Within ML-hybrid DFT (HSE06), La$_2$O$_3$-SiO$_2$-Ta$_2$O$_5$ glass (34.8 mol% La$_2$O$_3$ and 16.7 mol% Ta$_2$O$_5$, balance SiO$_2$) (remark: a learned potential made the glass) is found to have a predicted E$_g$ (with band tails) of 5.36 eV. Zr$_7$PH$_6$NO$_8$ (space group C2) was studied in ML-r²SCAN+rVV10, where its hole effective mass m$_h$* equals 1.71 m_e.